Estimated by a model fitted to DFT

| crystal | method | remark | work of separation [J m-2] |
|---|---|---|---|
| P21/c MoO2(010) on P-3m1 Ge2As2Te5(0001) | ML-r2SCAN+rVV10 | this method failed a lab check: work of separation | 0.31 |
| orthorhombic RuSb2(110) covered by trigonal Ta2C(01-11) | ML-r2SCAN+rVV10 | this method failed a lab check: work of separation | 2.07 |
| HfO2(110) (Pca2_1) covered by orthorhombic YAlO3(100) | ML-r2SCAN+rVV10 | - | 2.85 |
| Pnma LaRhO3(001) on Cmc21 BaMgF4(010) | ML-r2SCAN+rVV10 | - | 1 |
| P63/mmc Ru(10-11) on Pbcn Mo2C(010) | ML-r2SCAN+rVV10 | - | 5.12 |
| P4/nmm CaHI(001) on Pnma LaLuO3(001) | ML-r2SCAN+rVV10 | - | 0.35 |
| hexagonal CdBr2(0001) [4H polytype] covered by orthorhombic BeSiN2(010) | ML-r2SCAN+rVV10 | - | 0.27 |
| P6/mmm YGa2(0001) on Fm-3m Pt(100) | ML-r2SCAN+rVV10 | - | 4.84 |
| cubic Na(100) covered by orthorhombic Hf3AlN(001) | ML-r2SCAN+rVV10 | - | 1.08 |
| tetragonal FeNi(101) covered by cubic HfC(100) | ML-r2SCAN+rVV10 | - | 3.05 |
| tetragonal AgAlTe2(103) covered by tetragonal CdZnTe2(100) [zincblende (110)] | ML-r2SCAN+rVV10 | - | 0.4 |
| Ni(001) in contact with anti-anatase-structured Mo2N(100) | ML-r2SCAN+rVV10 | this method has passed no lab check, and failed one on pairs that react | 3.86 |